# Predictions of a model fitted to DFT

Q: What does ML-r2SCAN meta-GGA give for trigonal Y2InZrN4 in P-3m1?
A: The shear modulus is 98 GPa.